ML-r2SCAN+rVV10 with HSE06 band edges predicts that monoclinic ScTaO4(010) covered by hexagonal MoSe2(0001) has a band offset VBM(film) − VBM(substrate) of 2.6 eV.
ML-r2SCAN+rVV10 with HSE06 band edges predicts that monoclinic Te2O5(001) covered by β-Zr2N2S(0001) has a band offset VBM(film) − VBM(substrate) of 2.2 eV.
ML-r2SCAN+rVV10 with HSE06 band edges gives Fm-3m NaBr(100) on Cmcm NaAlF4(010) a band offset VBM(film) − VBM(substrate) of 3.3 eV.
ML-r2SCAN+rVV10 with HSE06 band edges predicts that Ag2BaGeSe4(001) [I222] covered by cubic Si(110) has a band offset VBM(film) − VBM(substrate) of -0.4 eV.
ML-r2SCAN+rVV10 with HSE06 band edges predicts that Ba3Ti2O7(001) [I4/mmm] covered by spinel MgSc2S4(100) has a band offset VBM(film) − VBM(substrate) of -0.6 eV.
ML-r2SCAN+rVV10 with HSE06 band edges predicts that Fm-3m PbF2(110) on F-43m BN(110) has a band offset VBM(film) − VBM(substrate) of -1.3 eV.
ML-r2SCAN+rVV10 with HSE06 band edges gives cubic MgAl2O4(110) covered by tetragonal Ba2PbO4(001) a band offset VBM(film) − VBM(substrate) of 0.9 eV.
ML-r2SCAN+rVV10 with HSE06 band edges gives scheelite-type CaWO4(001) covered by NaCl-type TbN(100) (remark: 4f levels left out) a band offset VBM(film) − VBM(substrate) of 4.4 eV.
ML-r2SCAN+rVV10 with HSE06 band edges predicts that tetragonal ZnF2(100) covered by tetragonal LaOF(001) has a band offset VBM(film) − VBM(substrate) of 2.0 eV.
ML-r2SCAN+rVV10 with HSE06 band edges predicts that cubic CaF2(111) covered by trigonal Mg3Sb2(0001) has a band offset VBM(film) − VBM(substrate) of 7.0 eV.
ML-r2SCAN+rVV10 with HSE06 band edges gives rhombohedral MgB9N(0001) covered by cubic Li2S(110) a band offset VBM(film) − VBM(substrate) of -1.8 eV.
ML-r2SCAN+rVV10 with HSE06 band edges predicts that rhombohedral SbI3(01-12) covered by trigonal La2O2Se(01-11) has a band offset VBM(film) − VBM(substrate) of 0.6 eV.
ML-r2SCAN+rVV10 with HSE06 band edges gives orthorhombic YCuS2(100) covered by rhombohedral Sb2Te2Se(0001) a band offset VBM(film) − VBM(substrate) of 1.2 eV.
ML-r2SCAN+rVV10 with HSE06 band edges predicts that cubic In2O3(110) covered by orthorhombic MgGeN2(010) has a band offset VBM(film) − VBM(substrate) of 1.1 eV.
ML-r2SCAN+rVV10 with HSE06 band edges gives tetragonal Ba2TiSi2O8(100) covered by cubic InAs(111)A a band offset VBM(film) − VBM(substrate) of 4.1 eV.
ML-r2SCAN+rVV10 with HSE06 band edges predicts that cubic Ge(100) covered by orthorhombic RuP2(010) has a band offset VBM(film) − VBM(substrate) of -1.2 eV.